Estimates, from a fitted model

For each compound: ML-estimated average volume per atom [Å³]; ML-estimated volume modulus [GPa]; ML-estimated melting point [kelvins]; ML-estimated thermal conductivity [W/(m K)]
Ti5Sn0.9Pb0.1 is 17.82 113 1700 3.74
Ti3P2 is 14.82 154 2100 8.5
BaSiP2O8 is 12.44 79 1400 3.42
Mg2H7C7BrN10 is 13.64 15.8 470 2.45
Nd3ZnGaSe7 is 24.8 57 1500 0.83
Be3As4H20C4N2O12 is 10.05 17.8 560 1.53
Nb2Se2F3 is 17.05 58 1300 2.25
C4N4O2Rb3Tc is 20.7 16.4 670 1.26
In3ClO4 is 15.19 104 1800 5.6
H6PbO5 is 9.05 34.1 580 2.06
K2Ga2Ge3O10 is 14.25 69 1400 3.31
H2In2O11SW2 is 13.29 47.3 1000 1.60
Na3Mn2Mo5O16 is 12.47 86 1300 2.63
Ni6Cu11F34 is 11.32 83 1100 3.67
Ta2TeH2P2O14 is 13.23 45.2 1100 3.04
RbCe2Br7 is 33.6 19.5 960 0.63